These calculated values have been blurred a little, so none is exact

Within approximate HSE06, a magnesium–fluorine defect pair (Mg_Si–F_O) in alpha-quartz silicon dioxide in P3221 (remark: the host may rearrange around F_O–Mg_Si(+2); the host may rearrange around Mg_Si(+1); a lower state of Mg_Si(+1) may be missing) is found to have a binding energy of the complex for Fermi level at the valence band maximum (> 0 is attractive) of 1.66 eV. Au on Si's site next to B on Si's site in diamond cubic Si in Fd-3m was studied in approximate HSE06, where its binding energy of the complex for Fermi level at the conduction band minimum (> 0 is attractive) equals -0.25 eV. A strontium–hafnium defect pair (Sr_La–Hf_La) in A-type lanthanum(III) oxide was studied in approximate HSE06 (remark: a level of Hf_La(0) may be missing), where its binding energy of the complex for neutral pair from neutral constituents (> 0 is attractive) equals 3.86 eV. A silicon–fluorine defect pair (Si_C–F_C) in 4H-carborundum was studied in approximate HSE06, where its binding energy of the complex for F_C^• + Si_C^× → (F_C-Si_C)^• (> 0 is attractive) equals 1.61 eV. Within approximate HSE06, an oxygen–gallium divacancy (V_O–V_Ga) in beta-gallia in C2/m (remark: v_Ga–v_O can rearrange into a lower defect; v_Ga can rearrange into a lower defect) is found to have a binding energy of the complex for V_Ga′′′ + V_O^•• → (V_Ga-V_O)′ (> 0 is attractive) of 3.5 eV. Within approximate HSE06, a strontium–indium defect pair (Sr_Hf–In_Hf) in baddeleyite-type hafnium dioxide (remark: the host may rearrange around In_Hf–Sr_Hf(0); the host may rearrange around Sr_Hf(+1)) is found to have a binding energy of the complex for In_Hf′ + Sr_Hf^• → (In_Hf-Sr_Hf)^× (> 0 is attractive) of 0.37 eV. Within approximate HSE06, a hydrogen–hydrogen defect pair (H_i–H_i) in zinc blende gallium(III) arsenide is found to have a binding energy of the complex for Fermi level at the conduction band minimum (> 0 is attractive) of 1.27 eV. Within approximate HSE06, a vacancy–lanthanum defect pair (V_Ca–La_Ca) in fluorite calcium difluoride is found to have a binding energy of the complex for La_Ca^• + V_Ca′′ → (La_Ca-V_Ca)′ (> 0 is attractive) of 1.88 eV. A boron–boron defect pair (B_Si–B_Ge) in zinc blende Si0.5Ge0.5 in F-43m (ordered alloy structure) was studied in approximate HSE06 (remark: B_Si(-1) can rearrange into a lower defect), where its binding energy of the complex for B_Ge′ + B_Si′ → (B_Ge-B_Si)′′ (> 0 is attractive) equals -1.1 eV. Within approximate HSE06, an yttrium–lanthanum defect pair (Y_Zr–La_Zr) in ordered Hf0.5Zr0.5O2 in Pc (ordered alloy structure) is found to have a binding energy of the complex for neutral pair from neutral constituents (> 0 is attractive) of 0.43 eV. An yttrium–nitrogen defect pair (Y_Zr–N_O) in zircon-type ZrSiO4 was studied in approximate HSE06, where its binding energy of the complex for N_O^• + Y_Zr′ → (N_O-Y_Zr)^× (> 0 is attractive) equals 0.49 eV. C on N's site next to C on N's site in wurtzite GaN in P63mc was studied in approximate HSE06, where its binding energy of the complex for neutral pair from neutral constituents (> 0 is attractive) equals 0.61 eV. A silicon–hafnium defect pair (Si_Al–Hf_Al) in theta-aluminium oxide was studied in approximate HSE06, where its binding energy of the complex for neutral pair from neutral constituents (> 0 is attractive) equals 1.79 eV. Within approximate HSE06, a hydrogen–fluorine defect pair (H_i–F_O) in hafnon (hafnium orthosilicate) is found to have a binding energy of the complex for Fermi level in the middle of the gap (> 0 is attractive) of -0.44 eV. A vacancy–nitrogen defect pair (V_O–N_O) in bixbyite yttrium(III) oxide was studied in approximate HSE06 (remark: N_O–v_O(+6) has rearranged away from the named sites; N_O–v_O(+6) may not be converged), where its binding energy of the complex for Fermi level at the host's own trapped hole's level (> 0 is attractive) equals -2.31 eV. Within approximate HSE06, a hydrogen–vacancy defect pair (H_i–V_O) in anatase titania (remark: the atom fills the vacancy) is found to have a binding energy of the complex for neutral pair from neutral constituents (> 0 is attractive) of 0.66 eV. Cl on Se's site next to N on Se's site in 2H-WSe2 in P63/mmc was studied in approximate HSE06, where its binding energy of the complex for Fermi level in the middle of the gap (> 0 is attractive) equals 1.19 eV. Within approximate HSE06, a tantalum–germanium defect pair (Ta_Zr–Ge_Zr) in monoclinic zirconium oxide (remark: some electrons of Ge_Zr–Ta_Zr(-2) may be the host's own) is found to have a binding energy of the complex for Ge_Zr′′ + Ta_Zr^× → (Ge_Zr-Ta_Zr)′′ (> 0 is attractive) of 0.37 eV. Within approximate HSE06, a vacancy–titanium defect pair (V_Si–Ti_Si) in beta-trisilicon tetranitride (remark: Ti_Si–v_Si(0) can rearrange into a lower defect; the host may rearrange around Ti_Si–v_Si(0); Ti_Si–v_Si can rearrange into a lower defect; v_Si can rearrange into a lower defect) is found to have a binding energy of the complex for Ti_Si^× + V_Si^× → (Ti_Si-V_Si)^× (> 0 is attractive) of 0.49 eV. Within approximate HSE06, a germanium–gallium defect pair (Ge_In–Ga_In) in bixbyite indium sesquioxide in Ia-3 is found to have a binding energy of the complex for neutral pair from neutral constituents (> 0 is attractive) of -0.05 eV. A titanium–boron defect pair (Ti_Mg–B_Mg) in B1 magnesia was studied in approximate HSE06 (remark: B_Mg–Ti_Mg can rearrange into a lower defect), where its binding energy of the complex for B_Mg′ + Ti_Mg^× → (B_Mg-Ti_Mg)′ (> 0 is attractive) equals 0.22 eV. A lithium–lithium defect pair (Li_Zn–Li_Zn) in wurtzite zinc(II) oxide in P63mc was studied in approximate HSE06 (remark: a level of Li_Zn(0) may be missing; Li_Zn probably holds its hole too weakly here), where its binding energy of the complex for Li_Zn′ + Li_Zn^× → (Li_Zn-Li_Zn)′ (> 0 is attractive) equals 0.48 eV. Al on C's site next to interstitial H in C in Fd-3m was studied in approximate HSE06, where its binding energy of the complex for Fermi level in the middle of the gap (> 0 is attractive) equals 1.2 eV. A carbon–arsenic defect pair (C_Ge–As_Ge) in germanium-I was studied in approximate HSE06, where its binding energy of the complex for As_Ge^• + C_Ge^× + e⁻ → (As_Ge-C_Ge)^× (> 0 is attractive) equals 0.1 eV. An oxygen–hafnium defect pair (O_N–Hf_Al) in wurtzite aluminium nitride in P63mc was studied in approximate HSE06, where its binding energy of the complex for Hf_Al^× + O_N^• → (Hf_Al-O_N)^• (> 0 is attractive) equals 0.22 eV.